Estimated by a model fitted to DFT

NbIr(100)/Y2BiO2(101) interface by surrogate r2SCAN+rVV10 → ideal work of separation (W_sep) 2.26 J/m^2